Predictions of a model fitted to DFT for possibly hypothetical materials:

compound  theory  remark  energy of formation [eV atom⁻¹]
a-Y₀.₆₈Hf₀.₂₆Si₀.₀₆O₁.₃₈N₀.₁₉  ML-r2SCAN+rVV10  a learned potential made the glass  -3.51